Compound	Method	Remark	Result
VNi₃–ZnO (101̄0) interface	ML-r²SCAN with HSE06 band edges	this method failed a lab check	barrier height Φ_Bn -0.17 eV
a-SiSe (atomic ratio Si:Se = 4:96)	ML-r²SCAN+rVV10	a learned potential made the glass	elastic modulus (E) 11.3 GPa
amorphous ZrO₂ covered by crystalline Ti₃Pt	ML-DFT-r2SCAN	a learned potential made the glass; this method failed a lab check	gate electrode EWF 3.69 eV
AgSbO3/LaAl0.25Sc0.75O3 on Ba0.5Pb0.5TiO3(001)	an ML model of a dielectric-dependent hybrid + spin-orbit coupling	this method failed a lab check	conduction band offset E_c(second layer) − E_c(first layer) 3.95 eV